Throughout this document, values are a machine-learned model's estimates of what the named functional would produce, not calculations or measurements. Some random noise has been added.

Applied to an extra C atom between lattice sites in the first coordination shell of interstitial Fe in bulk 2H-WSe2, ML-HSE06 gives the pair stabilization energy (energy saved by combining two neutral defects into a neutral complex) as 0.46 eV.
Going by ML-HSE06, the binding energy (energy released when two neutral defects form a neutral pair) for an adsorbed N atom as a nearest neighbour of one Ca atom in place of a host Mo atom in monolayer MoS2 should be 0.51 eV.
Based on ML-HSE06, the complex binding energy (sum of the two neutral formation energies minus that of the neutral pair) for InGaZnO4 with As at a site normally held by Ga sitting right next to the Ga monovacancy is estimated at 4.6 eV.
The defect binding energy (pair and separate parts all uncharged, positive means bound) that ML-HSE06 assigns to the B-on-Ga substitution next to the N-on-O substitution in β-Ga2O3 is 0.27 eV.
The ML-HSE06 prediction for the binding energy (drop in energy from two distant neutral defects to one neutral pair) of the nearest-neighbour configuration of C at an interstitial site and the O-on-N substitution in BN (F-43m) is 2.9 eV.
Q: What is the ML-HSE06 binding energy (cost of moving the two defects far apart, all species neutral) for one H atom in place of a host S atom adjacent to one Se atom in place of a host S atom in monolayer MoS2? A: 0.2 eV.
The short answer is that the ML-HSE06 pair binding energy (neutral charge states, negative if unbound) for the S-on-O substitution next to Bi at a site normally held by O in Sc2O3 is 0.3 eV.
Within ML-HSE06, the binding energy for a defect pair in wurtzite ZnO with interstitial Au next to a single Ru atom replacing Zn (remark: all defects neutral) comes to 1.9 eV.
Property: association energy (energy released on pairing, with all species neutral); system: S at a site normally held by N immediately neighbouring Pt at an interstitial site in GaN; ML-HSE06 value: about 1.4 eV.
For reference, the ML-HSE06 binding energy (drop in energy from two distant neutral defects to one neutral pair) for the nearest-neighbour pair of an extra O atom on the monolayer and a single Re atom replacing W in monolayer WSe2 is 0.7 eV.
ML-HSE06 puts the binding energy (drop in energy from two distant neutral defects to one neutral pair) for the nearest-neighbour pair of Na at an interstitial site and the vanadium-on-C substitution in diamond at 2.28 eV.
Here the pair binding energy (energy of the isolated neutral defects minus that of the neutral pair) for a single Zr vacancy with the P_Zr substitutional defect as its nearest neighbour in ZrO2 is given by ML-HSE06 as about 3.66 eV.
System: In occupying one Si site and F on the C sublattice on neighbouring sites in SiC (P63mc); functional: ML-HSE06; binding energy (cost of moving the two defects far apart, all species neutral): 3.6 eV.
The table lists the ML-HSE06 pair binding energy for the Ni_i defect paired with C occupying one As site at nearest-neighbour distance in zinc-blende AlAs (remark: all defects neutral) as about 1.6 eV.
What does ML-HSE06 give for the pair dissociation energy (energy needed to split the neutral pair into isolated neutral defects) of the Li-on-Zr substitution in the first coordination shell of the Cr interstitial in ZrO2? 7.4 eV.
